Machine-learning estimates, not calculations

NiSi (space group Pnma), Sr migration by the vacancy mechanism, orthorhombic, on Si's site, paired with a vacancy of Si by ML-r2SCAN meta-GGA -> migration barrier 1.93 eV
beta-Si3N4 (space group P63/m), C on N's site next to Li on Si's site by ML-HSE06 hybrid DFT -> E_bind for neutral pair from neutral constituents (> 0 is attractive) 2.91 eV
cadmium telluride (space group #216), Va_Cd-mediated Ti_Cd diffusion, zinc-blende, q = 0 by ML-predicted r2SCAN meta-GGA -> migration barrier 1.5 eV
ordered Hf0.5Zr0.5O2 (space group #7), Re-Re pair (ReHf–ReHf), modeled as an ordered alloy by estimated HSE06 hybrid DFT -> E_bind for neutral pair from neutral constituents (> 0 is attractive) 0.34 eV
zinc(II) sulfide (space group #216), interstitial Hf diffusion, zinc-blende, q = +1 by ML-predicted HSE06 hybrid DFT -> migration barrier 1.47 eV
SiC (space group P63mc), Hf migration by the vacancy mechanism, 4H, on Si's site, paired with a vacancy of Si, charge +2 by estimated r2SCAN meta-GGA -> migration barrier 5.54 eV
diamond cubic silicon (space group #227), Cr-Mn pair (Cr_i–Mn_i) by ML-estimated HSE06 hybrid DFT (remark: shallow levels aren't counted) -> transition level ε(+2/+1) measured down from the CBM 0.77 eV
boron nitride (space group #216), Cl-Hf pair (ClN–HfB) by surrogate HSE06 hybrid DFT (remark: shallow levels aren't counted) -> transition level ε(+3/+1) measured from the VBM 3.01 eV
α-quartz silicon dioxide, Ge-Cu pair (Ge_Si–Cu_i) by estimated HSE06 hybrid DFT -> E_bind for Ge_Si^{0} + Cu_i^{-1} → (Ge_Si-Cu_i)^{-1} (> 0 is attractive) 1.75 eV
monoclinic zirconium oxide, Si-Fe pair (Si_Zr–Fe_i) by ML-estimated HSE06 hybrid DFT -> E_bind for Fermi level at the conduction band minimum (> 0 is attractive) 0.79 eV
bixbyite yttrium(III) oxide, S-O pair (S_O–O_i) by estimated HSE06 hybrid DFT -> E_bind for neutral pair from neutral constituents (> 0 is attractive) 2.36 eV
MgO (space group Fm-3m), interstitial Cl next to interstitial Co by ML-predicted HSE06 hybrid DFT (remark: shallow levels aren't counted) -> transition level ε(-1/-2) measured from the VBM 6.36 eV
zinc telluride (space group #216), Va_Zn-mediated As_Zn diffusion, zinc-blende, q = +1 by ML-r2SCAN meta-GGA -> migration barrier 1.91 eV
wurtzite BeO (space group P63mc), B on Be's site next to In on Be's site by surrogate HSE06 hybrid DFT (remark: shallow levels aren't counted) -> transition level ε(+2/0) measured down from the CBM 3.36 eV
Al2O3 (space group R-3c), N migration by the interstitial mechanism, corundum, charge -1 by ML-predicted HSE06 hybrid DFT -> migration barrier 1.92 eV
m-hafnium dioxide, Si-Na pair (Si_Hf–Na_i) by estimated HSE06 hybrid DFT -> E_bind for Si_Hf^{0} + Na_i^{+1} → (Si_Hf-Na_i)^{+1} (> 0 is attractive) 0.88 eV